Within ML-r2SCAN+rVV10 with HSE06 band edges, La₂SiO₅(100) (X1 oxyorthosilicate type) covered by In(101) is found to have an electron barrier height of 2.2 eV.
Within ML-r2SCAN+rVV10, the (010) surface of MgCd2Se3 (Cc) (from the bulk band edges) is found to have a valence band maximum below the vacuum level of 6.3 eV.
Mn3Al2Si (P-3m1) was studied in ML-r²SCAN, where its predicted energy band gap equals 0.0 eV.
Within ML-r²SCAN, Cu3MgAs2O6 (C2/m) is found to have an elastic shear modulus of 42 GPa.
Hg0.6875Zn0.3125Te/Hg0.625Zn0.375Te on CdTe(001) was studied in ML-HSE06 + SOC (remark: this method failed a lab check), where its electron barrier from Hg₀.₆₈₇₅Zn₀.₃₁₂₅Te into Hg₀.₆₂₅Zn₀.₃₇₅Te equals 0.1 eV.
Sc on W's site in Sr3WN4 (Pmn21) was studied in ML-HSE06 (remark: further charges may be stable), where its acceptor ionization energy (0/-1) equals 1.1 eV.
W(Sb) in Ag₃SbSe₂S₂ (C2) was studied in ML-r2SCAN+rVV10 with HSE06 band edges (remark: further charges may be stable), where its (+1/0) charge transition level above the VBM equals 1.0 eV.
Within ML-r²SCAN, the (0001) surface of Be3AlN3 (P63/mmc) (from the bulk band edges) is found to have a valence band maximum below the vacuum level of 4.8 eV.
Within ML-r²SCAN, ZrTa₂GeP₂O₁₄ (P1) (at 300 K) is found to have a lattice thermal conductivity without isotope scattering of 4 W/m·K.
LaScO3/SrZr0.25Ti0.75O3 on BaHf0.5Sn0.5O3(001) was studied in an ML model of a dielectric-dependent hybrid + SOC (remark: this method failed a lab check), where its electron barrier from LaScO₃ into SrZr₀.₂₅Ti₀.₇₅O₃ equals -2.4 eV.
LiAuGe (P63/mmc) was studied in ML-r²SCAN, where its bulk modulus equals 75 GPa.
Within ML-r²SCAN, Hf₂GeTe₂ (I4mm) is found to have a bulk modulus of 39 GPa.
Within ML-r²SCAN, Fe₅Ni₅Ag₁₂Mo₂ (C222₁) is found to have a Drude plasma energy ħΩ_p of 3.5 eV.
the Os(0001) (P6₃/mmc)/ScVO₄(101) (I4₁/amd) interface was studied in ML-r2SCAN+rVV10 (remark: this method failed a lab check), where its work of separation equals 1.1 J/m^2.
The (145̄0) surface of CeZnF₆ (R3̄) was studied in ML-r²SCAN, where its surface energy equals 0.4 J/m^2.
Within ML-r2SCANh, CuZn₂AlTe₄ (I4̄2m) (remark: without LO-TO splitting) is found to have a top zone-centre optical mode of 309 1/cm.